Surrogate-model predictions

- Sc(0001)/PdSi(111) (MnP type): surrogate r2SCAN+rVV10 (remark: this method has passed no lab check, and failed one on pairs that react) ideal work of separation 3.6 J/m2
- ThNi₂(10-10) [P6/mmm] grown on Zr₃Te(101) [I-4]: surrogate r2SCAN+rVV10 ideal work of separation 3.7 J/m2
- SrNbO₃(010) [Pnma] grown on KZnF₃(100) [Pm-3m]: surrogate r2SCAN+rVV10 (remark: this method failed a lab check: work of separation) ideal work of separation 2.3 J/m2
- P21/m Ta2Se3(10-1) on P42/mnm TaO2(110): surrogate r2SCAN+rVV10 ideal work of separation 0.6 J/m2
- P4/mmm FePt(001) on P4/mmm TiAlN2(001) [rock salt (100)]: surrogate r2SCAN+rVV10 ideal work of separation 2.8 J/m2
- PdCu₃(100) [Pm-3m] grown on YNi₂(111) [Fd-3m]: surrogate r2SCAN+rVV10 ideal work of separation 3.3 J/m2
- R-3 MgPdF6(0001) on P63/mmc MoS2(0001): surrogate r2SCAN+rVV10 ideal work of separation 0.4 J/m2
- PtSi(101) [Pnma] grown on HfGe₂(021) [Cmcm]: surrogate r2SCAN+rVV10 ideal work of separation 2.3 J/m2
- Be(0001)/Pd-ended PdCoO₂(0001) (delafossite type): surrogate r2SCAN+rVV10 (remark: this method has passed no lab check, and failed one on pairs that react) ideal work of separation 5.5 J/m2
- TiGa₃(101) [I4/mmm] grown on MoO₂(100) [P2₁/c]: surrogate r2SCAN+rVV10 ideal work of separation 2.3 J/m2
- PtTe₂(0001) [P-3m1] grown on NbAs(101) [I4₁md]: surrogate r2SCAN+rVV10 ideal work of separation 1 J/m2
- Au(100) [Fm-3m] grown on Zn₂V₂O₇(021) [C2/m]: surrogate r2SCAN+rVV10 (remark: this method failed a lab check: work of separation) ideal work of separation 0.5 J/m2
- Fm-3m Mg2Ge(110) on P-3m1 Tm2O2S(0001): surrogate r2SCAN+rVV10 ideal work of separation 1.2 J/m2
- Cr₂AlC(0001) [P6₃/mmc] grown on Pd₄Se(100) [P-42₁c]: surrogate r2SCAN+rVV10 ideal work of separation 5 J/m2
- BaAgSb(0001) [P6₃/mmc] grown on Ge(111) [Fd-3m]: surrogate r2SCAN+rVV10 ideal work of separation 0.9 J/m2
- I41md NbP(001) on I4/mmm TiAl3(101): surrogate r2SCAN+rVV10 ideal work of separation 3.8 J/m2
- HfTe₂(0001) [P-3m1] grown on InSe(0001) [P-6m2]: surrogate r2SCAN+rVV10 (remark: this method failed a lab check: work of separation) ideal work of separation 0.3 J/m2
- NiSi(011) [Pnma] grown on ZrNi₃(10-10) [P6₃/mmc]: surrogate r2SCAN+rVV10 ideal work of separation 4 J/m2
- Pm-3m CuAu3(111) on I4/mcm Ta2Ni(211): surrogate r2SCAN+rVV10 ideal work of separation 4.1 J/m2
- Al(110) [Fm-3m] grown on Mo₃Si(110) [Pm-3n]: surrogate r2SCAN+rVV10 ideal work of separation 4.7 J/m2
- ZrPtGe(100) [Pnma] grown on SrTiO₃(100) [Pm-3m]: surrogate r2SCAN+rVV10 (remark: this method failed a lab check: work of separation) ideal work of separation 3.2 J/m2
- I4/mmm SnF4(001) on Fm-3m LaN(100): surrogate r2SCAN+rVV10 ideal work of separation 1.1 J/m2
- Fm-3m ThP(100) on P-3m1 Ag2F(10-10): surrogate r2SCAN+rVV10 ideal work of separation 2.3 J/m2
- I4/mcm Ni2B(101) on I4/mcm Nb5Si3(100): surrogate r2SCAN+rVV10 ideal work of separation 4.5 J/m2
- Na₂PtO₂(011) [Immm] grown on BaBiO₃(10-1) [C2/m]: surrogate r2SCAN+rVV10 ideal work of separation 0.9 J/m2
- Ni₃S₂(01-12) [R32] grown on Hf₅Si₃(10-10) [P6₃/mcm]: surrogate r2SCAN+rVV10 ideal work of separation 4.1 J/m2
- TaN(10-10) [P-6m2] grown on CsPbBr₃(110) [Pm-3m]: surrogate r2SCAN+rVV10 (remark: this method failed a lab check: work of separation) ideal work of separation 0.4 J/m2
- C2/m CuAl(001) on Ibam SiS2(010): surrogate r2SCAN+rVV10 (remark: this method failed a lab check: work of separation) ideal work of separation 0.6 J/m2
- P63/mmc NiAs(10-11) on Pbam Pb3O4(110): surrogate r2SCAN+rVV10 (remark: this method failed a lab check: work of separation) ideal work of separation 1.3 J/m2
- BaO₂(001) [I4/mmm] grown on SrMoO₄(001) [I4₁/a]: surrogate r2SCAN+rVV10 ideal work of separation 0.7 J/m2
- ScAl₃(110) [Pm-3m] grown on KI(110) [Fm-3m]: surrogate r2SCAN+rVV10 (remark: this method failed a lab check: work of separation) ideal work of separation 0.5 J/m2
- TiAl(101)/Si₃N₄(0001) (β-silicon nitride structure): surrogate r2SCAN+rVV10 (remark: this method failed its lab check) ideal work of separation 2.9 J/m2